Rough figures, taken from calculations and perturbed at random

approximate HSE06 predicts that Mo on W's site next to N on Se's site in bulk 2H-WSe2 has an association energy for Mo_W(0) + N_Se(-1) → Mo_W–N_Se(-1) of -0.17 eV.
approximate HSE06 gives a single Si atom replacing Hf immediately neighbouring the N-on-O substitution in HfZrO4 (space group Pc) (an ordered alloy) a charge-neutral pair binding energy of 0.4 eV.
approximate HSE06 gives Hf on the In sublattice directly beside F at an interstitial site in InGaZnO4 (space group P2/m) (an ordered alloy) (remark: Hf_In–F_i can rearrange into a lower defect; F_i can rearrange into a lower defect) a neutral-state association energy of 3.15 eV.
approximate HSE06 predicts that the F_N-P_N complex in α-GaN has a pair binding energy (F_N(+2) + P_N(0) → F_N–P_N(+2)) of 0.05 eV.
approximate HSE06 gives the Li_Mg-V_O pair in MgO (space group Fm-3m) a binding energy (positive if they attract) (between neutral defects) of 3.91 eV.
approximate HSE06 gives a vacant C site beside substitutional N on the C sublattice in 4H-SiC a complex binding energy, N_C(+1) + v_C(-2) → N_C–v_C(-1) of 1.84 eV.
approximate HSE06 predicts that a nearest-neighbor pair of substitutional Sr on the La sublattice and N at an O site in hexagonal La2O3 has a pair binding energy at total charge -2 of 0.06 eV.
approximate HSE06 predicts that a complex of the Si-on-Hf substitution and Y at a site normally held by Hf at nearest-neighbour separation in baddeleyite-type HfO2 (remark: the host may rearrange around Si_Hf–Y_Hf(+1)) has a pair binding energy at total charge +1 of 0.83 eV.